Compound; Space group; Functional; (ρλ)_max (worst transport axis) [×10⁻¹⁶ Ω m²]
Au1 Sn1 Ti1; P4/nmm; ML-DFT-r2SCAN; 43
N5 Sc4 Zr1; Immm; ML-DFT-r2SCAN; 27
Ga1 P2 W5; Immm; ML-DFT-r2SCAN; 23
Ga3 Nb3 Ni9 Zr1; P-3m1; ML-DFT-r2SCAN; 24
Cu1 Mg4 Mn1 Ni1 Pt1 Zn3; C2/c; ML-DFT-r2SCAN; 24
Gd3 Re1; Pnma; ML-DFT-r2SCAN; 50
Er3 Pd3 Sn8; C2/m; ML-DFT-r2SCAN; 42
HfTi7P8Ir14Pd2; R3m; ML-DFT-r2SCAN; 58
La1 Pd1 Pt1; Pnma; ML-DFT-r2SCAN; 31
Au5 Cu1 F5 Mo1; I222; ML-DFT-r2SCAN; 229
Al10 Ni2 Y1; Cmcm; ML-DFT-r2SCAN; 20
C1 Cr3; P-3m1; ML-DFT-r2SCAN; 26
Co6 Ir1 Rh1; P-6m2; ML-DFT-r2SCAN; 10
Bi4 Ti3 Y1; R3; ML-DFT-r2SCAN; 68
ordered YSe0.2S0.8; Immm; ML-DFT-r2SCAN; 13
Cu2 Ni4 Pd9 Pt6; Pbcm; ML-DFT-r2SCAN; 13
La2PdCuV2O2; P-4m2; ML-DFT-r2SCAN; 108
Ti1 V4 Y1; C2/m; ML-DFT-r2SCAN; 30
Cr2 Ta1 V3; Cmmm; ML-DFT-r2SCAN; 11
Ca4 Pr1 Pt5; P4/mmm; ML-DFT-r2SCAN; 26
La1 O5 Rh2; Pnma; ML-DFT-r2SCAN; 184
LaPtGa; P4/nmm; ML-DFT-r2SCAN; 26
Bi1 La2 Zn1; Amm2; ML-DFT-r2SCAN; 69
Bi30 Pd3 Ru2 S25; Pmc2_1; ML-r2SCAN+rVV10; 427